{"formula": "Na2SrSn2Se6", "sg": "Cc, #9", "xc": "ML-r2SCAN", "effective mass of electrons [m_0]": 0.43}
{"formula": "Y3NbC3O13", "sg": "Cmcm, #63", "xc": "ML-r2SCAN+rVV10", "effective mass of electrons [m_0]": 3.7}
{"formula": "YSbO3", "sg": "P2_1/c, #14", "xc": "ML-r2SCAN+rVV10", "effective mass of electrons [m_0]": 1.07}
{"formula": "CMoP2O8", "sg": "P4_2mc, #105", "xc": "ML-r2SCAN+U", "effective mass of electrons [m_0]": 11.2}
{"formula": "KCu3S2", "sg": "C2/m, #12", "xc": "ML-r2SCAN", "effective mass of electrons [m_0]": 0.29}
{"formula": "Rb3Ac2AuS4", "sg": "P2/m, #10", "xc": "ML-r2SCAN+rVV10", "effective mass of electrons [m_0]": 0.62}
{"formula": "La5TiPt2Cl3O12", "sg": "P1, #1", "xc": "ML-r2SCAN", "effective mass of electrons [m_0]": 2.10}
{"formula": "KBrCl6", "sg": "C2/m, #12", "xc": "ML-r2SCAN+rVV10", "effective mass of electrons [m_0]": 1.28}